Machine-learning estimates for possibly hypothetical materials.

Formula  Space group  System  Theory  Result
tetragonal HfSiTa  P4/nmm  (001) surface  ML-RPBE  ΔE_O (RPBE) -1.8 eV
tetragonal GaIn₁₀Ir₂Sc  P4/mmm  (112) surface  ML-RPBE  ΔE_O (RPBE) -0.5 eV
tetragonal Al₂O₆Sr₃  I4/mmm  (001) surface  ML-RPBE  RPBE adsorption energy of CO -0.4 eV
IrCu  P4/nmm  (001) surface  ML-RPBE  RPBE adsorption energy of OOH 3.4 eV
triclinic Co₂Cu₁₃  P1̄  (112̄) surface  ML-r2SCAN  CO adsorption energy (r2SCAN) -1.6 eV
orthorhombic BiCaGe  Cmcm  (130) surface  ML-RPBE  ΔE_O (RPBE) -0.6 eV
tetragonal HfSiTi  P4/nmm  (111) surface  ML-r2SCAN  Cl adsorption energy (r2SCAN) -2.8 eV
orthorhombic Ir₃O₈Pd  Immm  (001) surface  ML-RPBE  ΔE_N (RPBE) 1.2 eV